Output of a DFT surrogate (not calculations).

With ML-RPBE, we obtain for a (001)-oriented surface of tetragonal Mn5In2Si (manganese indium silicide) (I4/mmm) an adsorption energy of CO by RPBE of -1.8 eV.
With ML-RPBE, we obtain for a (111)-oriented surface of tetragonal Ta-V-Mo compound TaVMo2 (P4/mmm) an adsorption energy of O by RPBE of -1.9 eV.
Calculations on a (131)-oriented surface of monoclinic Hf-Sc compound Hf6Sc5 (C2/m) with ML-BEEF-vdW, on RPBE's structures yield an adsorption energy of O by BEEF-vdW of -3.6 eV.
Calculations on a (10-2)-oriented surface of monoclinic La4Ru3C5 (lanthanum ruthenium carbide) (C2/m) with ML-r²SCAN yield an adsorption energy of O by r2SCAN of -2.4 eV.
Calculations on a (110)-oriented surface of monoclinic O5 P1 Sb1 (C2/c) with an ML model of the study of adsorption in HSE06+D4 (starting from r2SCAN's structures) yield an adsorption energy of H by HSE06+D4 of -0.6 eV.
Calculations on a (110)-oriented surface of tetragonal La-Y-Ti compound La2YTi (P4/mmm) with ML-RPBE yield an adsorption energy of OH by RPBE of -2.1 eV.
With ML-r²SCAN, we obtain for a (0001)-oriented surface of rhombohedral B6 Ce2 La1 N3 (R-3m) an adsorption energy of H by r2SCAN of -1.0 eV.
With ML-RPBE, we obtain for a (100)-oriented surface of tetragonal Zr4Fe4Si7 (zirconium iron silicide) (I4/mmm) an adsorption energy of O by RPBE of -2.3 eV.
Calculations on a (110)-oriented surface of YSGG garnet with an ML model of the study of adsorption in HSE06+D4 (starting from r2SCAN's structures) yield an adsorption energy of CO by HSE06+D4 of -1.2 eV.
Calculations on a (20-21)-oriented surface of hexagonal Bi2 C1 (P6222) with ML-r²SCAN yield an adsorption energy of F by r2SCAN of -0.8 eV.
With ML-RPBE, we obtain for a (10-10)-oriented surface of hexagonal Y-Ga compound YGa5 (P6/mmm) an adsorption energy of OOH by RPBE of 2.6 eV.
With ML-r²SCAN, we obtain for a (131)-oriented surface of orthorhombic Ga5Si (gallium silicide) (Cmmm) an adsorption energy of N by r2SCAN of 0.0 eV.
With ML-RPBE, we obtain for a (001)-oriented surface of monoclinic Ca3 Cl2 Cr6 P4 (C2/m) an adsorption energy of O by RPBE of -0.7 eV.
With ML-r²SCAN, we obtain for the (102) surface of NiCu3 (P4/mmm) an adsorption energy of Cl by r2SCAN of -1.4 eV.
Calculations on a (111)-oriented surface of orthorhombic Pr2SnS5 (praseodymium tin sulfide) (Pbam) with ML-RPBE yield an adsorption energy of H by RPBE of -0.1 eV.
With an ML model of the study of adsorption in HSE06 (starting from r2SCAN's structures), we obtain for a (011)-oriented surface of monoclinic NiCuGe2 (nickel copper germanide) (P21/m) an adsorption energy of H by HSE06 of -0.1 eV.
With an ML model of the study of adsorption in HSE06+D4 (starting from r2SCAN's structures), we obtain for a (131)-oriented surface of orthorhombic Er2Pt9Ge3 (erbium platinum germanide) (Cmcm) an adsorption energy of C by HSE06+D4 of 2.6 eV.
With an ML model of the study of adsorption in HSE06+D4 (starting from r2SCAN's structures), we obtain for a (311)-oriented surface of orthorhombic Ti3CrC4 (titanium chromium carbide) (Cmmm) an adsorption energy of Cl by HSE06+D4 of -0.9 eV.
With ML-BEEF-vdW, on RPBE's structures, we obtain for a (011)-oriented surface of orthorhombic Sc3TaB6 (scandium tantalum boride) (Amm2) an adsorption energy of CO by BEEF-vdW of -2.5 eV.
Calculations on a (001)-oriented surface of orthorhombic YbCoSi (ytterbium cobalt silicide) (Pnma) with an ML model of the study of adsorption in HSE06+D4 (starting from r2SCAN's structures) yield an adsorption energy of O by HSE06+D4 of -1.8 eV.
Calculations on a (20-1)-oriented surface of monoclinic MoAlP (molybdenum aluminum phosphide) (C2) with an ML model of the study of adsorption in HSE06+D4 (starting from r2SCAN's structures) yield an adsorption energy of H by HSE06+D4 of -0.7 eV.
With an ML model of the study of adsorption in HSE06+D4 (starting from r2SCAN's structures), we obtain for a (001)-oriented surface of tetragonal Ta-Pd-Ag compound Ta4PdAg (P4mm) an adsorption energy of H by HSE06+D4 of -0.4 eV.
With ML-RPBE, we obtain for a (0001)-oriented surface of trigonal Co2NbSi2 (cobalt niobium silicide) (P-3m1) an adsorption energy of H by RPBE of -0.2 eV.
With an ML model of the study of adsorption in HSE06+D4 (starting from r2SCAN's structures), we obtain for a (010)-oriented surface of orthorhombic La3Ir2Si3 (lanthanum iridium silicide) (Cmcm) an adsorption energy of CO by HSE06+D4 of -1.9 eV.
Calculations on the (100) surface of Cd3SnO4 (Pm-3m) with ML-r²SCAN yield an adsorption energy of Cl by r2SCAN of -0.6 eV.
Calculations on the (210) surface of ZnPtSi (Pnma) with ML-RPBE yield an adsorption energy of H by RPBE of -0.1 eV.
With ML-RPBE, we obtain for the (10-10) surface of Nb2Be3Y (P63/mmc) an adsorption energy of H by RPBE of -0.9 eV.
With ML-RPBE, we obtain for the (110) surface of Ni3Ge2 (I4/mmm) an adsorption energy of CO by RPBE of -1.2 eV.
Calculations on a (40-1)-oriented surface of monoclinic Mn2Pd3Ge (manganese palladium germanide) (C2/m) with ML-RPBE yield an adsorption energy of H by RPBE of -0.3 eV.
With an ML model of the study of adsorption in HSE06+D4 (starting from r2SCAN's structures), we obtain for a (111)-oriented surface of tetragonal La-Ag-Tl compound LaAgTl2 (P4mm) an adsorption energy of OH by HSE06+D4 of -1.6 eV.
Calculations on a (010)-oriented surface of monoclinic HfTa5C6 (hafnium tantalum carbide) (C2/m) with ML-RPBE yield an adsorption energy of S by RPBE of -1.7 eV.
Calculations on a (131)-oriented surface of orthorhombic W-Pd-Pt compound WPd2Pt3 (Cmmm) with ML-r²SCAN yield an adsorption energy of OOH by r2SCAN of 2.7 eV.